Surrogate-model predictions

ML-HSE gives the potassium-zirconium pair (K_i–Zr_Al) in aluminum nitride (remark: shallow levels aren't counted) an Ec − ε(2+/+) of 1.76 eV.
ML-predicted HSE predicts that the hafnium-carbon pair (Hf_Zn–C_Se) in zinc selenide has an association energy (positive = bound) for C_Se′′ + Hf_Zn•• → (C_Se-Hf_Zn)× of 2.08 eV.
ML-predicted HSE predicts that the hafnium-boron pair (Hf_Al–B_Al) in alpha-aluminum oxide has an association energy (positive = bound) for B_Al′′ + Hf_Al′ → (B_Al-Hf_Al)′′′ of 2 eV.
surrogate HSE gives the silicon-selenium pair (Si_B–Se_N) in h-boron nitride an association energy (positive = bound) for neutral defects of 3.12 eV.
ML-predicted HSE predicts that the zinc-titanium pair (Zn_Si–Ti_Si) in zircon (ZrSiO4) has an association energy (positive = bound) for neutral defects of 0.32 eV.
estimated HSE gives the ruthenium-germanium pair (Ru_Si–Ge_Si) in silicon (remark: shallow levels aren't counted) an ε(2+/+) − Ev of 0.5 eV.
ML-predicted HSE gives the oxygen-vacancy pair (O_i–Vac_Ti) in rutile titanium dioxide (P42/mnm) an association energy (positive = bound) for Fermi energy at mid-gap of 0.53 eV.
ML-predicted HSE gives C on As's site next to Mg on Ga's site in CuAu-I ordered InGaAs2 (P-4m2) (an ordered alloy) an association energy (positive = bound) for C_As′ + Mg_Ga′ + h⁺ → (C_As-Mg_Ga)′ of 0.04 eV.
surrogate HSE predicts that Na on La's site next to Sn on La's site in hexagonal La2O3 (P-3m1) has an association energy (positive = bound) for Na_La′′ + Sn_La′′′ → (Na_La-Sn_La)′′′′′ of -0.51 eV.
ML-estimated HSE gives N on As's site next to interstitial Co in zinc-blende GaAs (F-43m) an association energy (positive = bound) for Fermi energy at the conduction band edge of 0.16 eV.
surrogate r²SCAN gives Cr migration by the interstitial mechanism in SiC (F-43m) (3C, charge 0) a migration barrier of 3.16 eV.
surrogate HSE predicts that fluorine hopping between interstitial positions in bulk 2H-tungsten diselenide (P63/mmc) (singly positive) has a migration barrier of 1.76 eV.
surrogate HSE predicts that Al on In's site next to Fe on In's site in zinc-blende InP (F-43m) has an association energy (positive = bound) for Al_In× + Fe_In× → (Al_In-Fe_In)× of -0.01 eV.
ML-estimated r²SCAN gives vacancy-assisted diffusion of substitutional molybdenum on scandium sites in bixbyite scandia (Ia-3) (doubly negative) a migration barrier of 3.23 eV.
estimated HSE gives interstitial C next to interstitial K in α-quartz SiO2 (P3221) (remark: shallow levels aren't counted) an ε(2+/+) − Ev of 2.3 eV.
surrogate HSE predicts that the carbon-tin pair (C_i–Sn_Zr) in baddeleyite (zirconium dioxide) has an association energy (positive = bound) for Fermi energy at mid-gap of 0.42 eV.
ML-estimated HSE gives the oxygen-iron pair (O_i–Fe_Hf) in monoclinic hafnia (P21/c) an association energy (positive = bound) for Fe_Hf′ + O_i× → (Fe_Hf-O_i)′ of 0.36 eV.
surrogate HSE predicts that the titanium-carbon pair (Ti_Hf–C_Hf) in zircon-type hafnium silicate has an association energy (positive = bound) for C_Hf•• + Ti_Hf× → (C_Hf-Ti_Hf)•• of 0.27 eV.
ML-r²SCAN predicts that copper hopping between interstitial positions in germanium (net charge 0) has a migration barrier of 0.12 eV.
ML-estimated HSE predicts that the beryllium-silver pair (Be_Mo–Ag_Mo) in 2H-molybdenum disulphide (remark: shallow levels aren't counted) has an acceptor ionization energy (0/-) of 0.25 eV.
ML-predicted HSE gives the iron-fluorine pair (Fe_i–F_i) in gallium nitride an association energy (positive = bound) for F_i× + Fe_i•• → (F_i-Fe_i)•• of 1.4 eV.
ML-predicted HSE predicts that the yttrium-antimony pair (Y_Zr–Sb_Hf) in ordered Hf0.5Zr0.5O2 (Pc) (modeled as an ordered alloy) (remark: shallow levels aren't counted) has an ε(0/2-) − Ev of 4.07 eV.
ML-HSE gives the carbon-zinc pair (C_i–Zn_Ti) in tetragonal STO (I4/mcm) (remark: shallow levels aren't counted) an ε(4+/2+) − Ev of 0.59 eV.
ML-predicted r²SCAN gives hydrogen hopping between interstitial positions in bixbyite indium(III) oxide (Ia-3) (singly positive) a migration barrier of 0.87 eV.